The ML-estimated bandgap of Se1.96S0.04Pt is close to 1.04 eV.
The ML-estimated bandgap of NiCO2.7N0.3 is close to 3.91 eV.